# A fitted model's guesses for possibly hypothetical materials (not calculations)

Q: What does ML-r²SCAN+rVV10 give for AgInTe2(001) (I-42d) covered by Rh2O3(100) (Pbcn) (remark: this method failed a lab check)?
A: The work of separation is 1.5 J/m².

Q: What does ML-r²SCAN+rVV10 give for the (1 1 0) tetragonal W2BiTlO8 surface [I-4, tetragonal] (from the bulk band edges)?
A: The ionization potential is 6.4 eV.

Q: What does ML-r²SCAN+rVV10 with HSE06 band edges give for Ru(0001) on top of MgF2(101)?
A: The electron barrier is 3.4 eV.

Q: What does ML-r2SCAN give for orthorhombic Al9Cu2Ba3 [Immm, orthorhombic]?
A: The plasma frequency is 3.3 eV.

Q: What does ML-r2SCAN give for the (10-14) rhombohedral sodium antimonite surface [R-3m, rhombohedral]?
A: The ionization potential is 4.5 eV.

Task: estimate the ML-r²SCAN+rVV10 result for bilayer CaGaS3 (remark: this method failed a lab check).
Answer: work of separation 0.28 J/m²

Q: What does ML-HSE06 give for interstitial nitrogen (N_i) in monoclinic MnLi2N2 [C2, monoclinic] (remark: further charges may be stable)?
A: The transition level above valence band (+1/0) is 0.7 eV.

Q: What does ML-r²SCAN with HSE06 band edges give for antimony-site tin (Sn_Sb) in monoclinic LiSbS2 [Cc, monoclinic] (defect formation energy minimized over growth conditions) (remark: further charges may be stable)?
A: The formation energy with Fermi level in mid gap is 0.4 eV.

Task: estimate the ML-r²SCAN+U and HSE06 result for PbBiFeTiO6 [R3].
Answer: static dielectric constant 60

Task: estimate the ML-r²SCAN with HSE06 band edges result for scandium-site holmium (Ho_Sc) in cubic Sc4C3 [I-43d, cubic] (defect formation energy minimized over growth conditions) (remark: further charges may be stable).
Answer: formation energy with Fermi level in mid gap 0.5 eV

Q: What does ML-r²SCAN on a learned potential's paths give for migration of the copper vacancy in orthorhombic CuYMgTe2S [Cmcm, orthorhombic] (ion charge: 1, path: the easiest)?
A: The migration barrier is 0.6 eV.

Q: What does ML-r²SCAN+rVV10 give for the (1 0 0) orthorhombic Ag2SiTeS2 surface [Cmc2_1, orthorhombic]?
A: The ionization potential is 5.6 eV.